Surrogate-model predictions.

Cu₂Ca₂O in C2/c | ML-r2SCAN | plasma frequency 2.78 eV
IrRhBaSi₂ in I4̄m2 | ML-r2SCAN | plasma frequency 3.53 eV
Yb5CuSn2As in P63/mcm | ML-r2SCAN | plasma frequency 1.51 eV
CuCoY in Imma | ML-r2SCAN | plasma frequency 3.01 eV
La₄Au₂Ca₃ in C2/m | ML-r2SCAN | plasma frequency 1.96 eV
MnPt₂TiLa in I4̄m2 | ML-r2SCAN | plasma frequency 2.59 eV
Pd₅ZnZr₆Li₁₅ in P4mm | ML-r2SCAN | plasma frequency 2.63 eV
Ru₈ThSrP₂₄ in Pm3̄ | ML-r2SCAN | plasma frequency 1.38 eV
SnRuSm in P6₃mc | ML-r2SCAN | plasma frequency 3.06 eV
Sn₂AgRh₅ in P4/mmm | ML-r2SCAN | plasma frequency 3.82 eV
PtIr₂Ca₁₅ in P4 | ML-r2SCAN | plasma frequency 2.30 eV
Nb2Ni9Ru in P4/mmm | ML-r2SCAN | plasma frequency 2.48 eV
MnZr₄As₃ in P4/mmm | ML-r2SCAN | plasma frequency 3.11 eV
Sn₅CuY₃ in P6̄2m | ML-r2SCAN | plasma frequency 4.05 eV
LaZn2Ni in Cmcm | ML-r2SCAN | plasma frequency 3.83 eV
AuPdAg₂Ca₂Ba₆ in Cmc2₁ | ML-r2SCAN | plasma frequency 1.76 eV
Ca3AgSn3 in Imm2 | ML-r2SCAN | plasma frequency 2.74 eV
WTi4Cr in P4/mmm | ML-r2SCAN | plasma frequency 3.79 eV
Al₈YLa₃ in Pm | ML-r2SCAN | plasma frequency 2.68 eV
Ba3La2Y3 in Immm | ML-r2SCAN | plasma frequency 1.87 eV
AuPtPd₄In₂Ca₄ in P2₁2₁2₁ | ML-r2SCAN | plasma frequency 3.57 eV
MnAg₄As in P4/mcc | ML-r2SCAN | plasma frequency 3.76 eV
SnAl₂Zr₅ in I4/mcm | ML-r2SCAN | plasma frequency 2.29 eV
In₂PtBa₈ in C2/m | ML-r2SCAN | plasma frequency 1.42 eV